A fitted model's guesses for possibly hypothetical materials (not first-principles results)

When a-Ga–Si–Ta–O (16.3 at.% Ga, 14.8 at.% Si, 4.2 at.% Ta and 64.7 at.% O) is calculated with ML-r2SCAN with HSE06's shift (remark: a learned potential made the glass; this method failed a lab check), the estimated optical band gap Eg from the Tauc plot is 4.94 eV.

When a-Si–La–Ti–Zr–O (13 at.% Si, 10.2 at.% La, 9.1 at.% Ti, 2.8 at.% Zr and 65 at.% O) is calculated with ML-r2SCAN with HSE06's shift (remark: a learned potential made the glass; this method failed a lab check), the estimated optical band gap Eg from the Tauc plot is 4.56 eV.

We ran ML-r2SCAN with HSE06's shift on a-Si–Te–O–N (31.4 at.% Si, 6 at.% Te, 38.2 at.% O and 24.4 at.% N) (remark: a learned potential made the glass; this method failed a lab check) and found that its estimated optical band gap Eg from the Tauc plot is 3.75 eV.

When a-GeAsTe (atomic ratio Ge:As:Te = 18:56:26) is calculated with ML-r2SCAN with HSE06's shift (remark: a learned potential made the glass; this method failed a lab check), the estimated optical band gap Eg from the Tauc plot is 0.66 eV.

When a-Bi–Ta–O (22 at.% Bi, 12.9 at.% Ta and 65.2 at.% O) is calculated with ML-r2SCAN with HSE06's shift (remark: a learned potential made the glass; this method failed a lab check), the estimated optical band gap Eg from the Tauc plot is 3.75 eV.

We ran ML-r2SCAN with HSE06's shift on a-Hf–Ga–Ti–O (20.7 at.% Hf, 7.3 at.% Ga, 6.6 at.% Ti and 65.5 at.% O) (remark: a learned potential made the glass; this method failed a lab check) and found that its estimated optical band gap Eg from the Tauc plot is 4.34 eV.

When a-B–Si–Zr–O (27.7 at.% B, 9.1 at.% Si, 1.1 at.% Zr and 62 at.% O) is calculated with ML-r2SCAN with HSE06's shift (remark: a learned potential made the glass; this method failed a lab check), the estimated optical band gap Eg from the Tauc plot is 6.84 eV.

We ran ML-r2SCAN with HSE06's shift on a-AgGeSb (atomic ratio Ag:Ge:Sb = 34:11:55) (remark: a learned potential made the glass; this method failed a lab check) and found that its estimated optical band gap Eg from the Tauc plot is 0.43 eV.